These calculated values have been blurred a little, so none is exact

According to approximate HSE06 hybrid DFT, migration of the H interstitial in monoclinic O2 Zr1 in P21/c (monoclinic, q = -1) has a ΔEm for migration in the (1 0 0) plane of 0.92 eV.

At the approximate HSE06 hybrid DFT level, B migration by the interstitial mechanism in GeO2 in P3121 (α-quartz, charge +1) shows an E_mig for 3D diffusion of 3.05 eV.

At the approximate r2SCAN meta-GGA level, migration of the B interstitial in hexagonal N4 Si3 in P63/m (β-phase, q = +1) shows a migration barrier height along [0 0 1] of 0.68 eV.

At the approximate r2SCAN meta-GGA level, the Ti–vacancy pair moving on the Hf sublattice in monoclinic Hf1 O2 in P21/c (monoclinic, q = -4) shows a migration barrier height along [0 0 1] of 2.62 eV.

At the approximate HSE06 hybrid DFT level, F migration by the interstitial mechanism in C in Fd-3m (diamond-cubic, charge +1) (remark: The program warned of excitonic_instability at the lowest form or on the highest hop, so an electronic state may not be the lowest; At the highest saddle the closed shell isn't the lowest electronic state; If the spin changes on the way, to 2 unpaired electrons, the barrier in HSE06 could be as low as 4.49 eV) shows an E_mig for 3D diffusion of 4.77 eV.

According to approximate r2SCAN meta-GGA, S migration by the vacancy mechanism in GaAs in F-43m (zinc-blende, on As's site, paired with a vacancy of As, charge +2) (remark: The guest and the vacancy have formal charges of one sign, so they may repel, and be kept together only by the definition) has an E_mig for 3D diffusion of 2.36 eV.

At the approximate HSE06 hybrid DFT level, migration of the Sb interstitial in cubic Te1 Zn1 in F-43m (zinc-blende, q = +1) shows an E_mig for 3D diffusion of 0.1 eV.

At the approximate r2SCAN meta-GGA level, migration of the Mo interstitial in trigonal La2 O3 in P-3m1 (hexagonal, q = +6) shows a ΔEm for migration in the (0 0 1) plane of 1.57 eV.

According to approximate r2SCAN meta-GGA, the In–vacancy pair moving on the Co sublattice in cubic Co1 Si2 in Fm-3m (fluorite-type) has an E_mig for 3D diffusion of 3.6 eV.

At the approximate r2SCAN meta-GGA level, the Ge–vacancy pair moving on the Si sublattice in orthorhombic Ni1 Si1 in Pnma (orthorhombic) shows a migration barrier height along [0 1 0] of 1.68 eV.

At the approximate r2SCAN meta-GGA level, Al migration by the vacancy mechanism in Si in Fd-3m (diamond-cubic, on Si's site, paired with a vacancy of Si, charge -1) (remark: In r2SCAN, at the lowest form, the triplet lies only +0.06 eV from the closed shell before it relaxes, and it has a path only in the smaller cell) shows an E_mig for 3D diffusion of 1.47 eV.